ML-r2SCAN+rVV10 predicts that triclinic Rb2WCBr3N3 (No. 2) has an estimated energy band gap of 2.21 eV.